Surrogate-model predictions

Within ML-estimated r²SCAN+rVV10, cubic ruthenium aluminide (110) deposited on tetragonal AlGaAs2(112) [zincblende (110)] (remark: this method failed a lab check: work of separation) is found to have a work of separation of 2.18 J/m².
hexagonal rhenium(10-10) deposited on orthorhombic Ta5B6(010) was studied in ML-estimated r²SCAN+rVV10, where its work of separation equals 6.45 J/m².